Properties predicted by machine learning for possibly hypothetical materials (not first-principles results):

compound  space group  functional  shear modulus μ [GPa]
Nb1 O6 Ra2 V1  I4/mmm  ML-r2SCAN+U  97